Machine-learning estimates for possibly hypothetical materials (not simulated directly):

Task: estimate the ML-r²SCAN+rVV10 result for two-layer SiI (remark: this method failed a lab check).
Answer: work of separation 0.21 J/m²

Task: estimate the ML-r²SCAN+rVV10 result for two-layer MnLa₂Se₄ (remark: this method failed a lab check).
Answer: work of separation 0.33 J/m²

Task: estimate the ML-r²SCAN+rVV10 result for two-layer BaGeTe₃ (remark: this method failed a lab check).
Answer: work of separation 0.31 J/m²

Q: What does ML-r²SCAN+rVV10 give for two-layer Nb₂Te₃ (remark: this method failed a lab check)?
A: The work of separation is 0.37 J/m².